Machine-learning estimates, not calculations

Q: What does ML-estimated HSE06 give for the Cl_O-Sn_Ti complex in tetragonal SrTiO3?
A: The binding energy associated with Cl_O(+1) + Sn_Ti(0) → Cl_O–Sn_Ti(+1) is -0.17 eV.